Within ML-r2SCAN+rVV10, C-terminated Ti3AlC(111) with a CoAl(110) overlayer (remark: this method failed a lab check) is found to have an interfacial work of adhesion (bounded above by 2γ of the metal) of 4.2 J/m².